{"compound": "LiGe3N4", "space_group": "Pbca", "method": "ML-r2SCAN+rVV10", "estimated E_g [eV]": 3.16}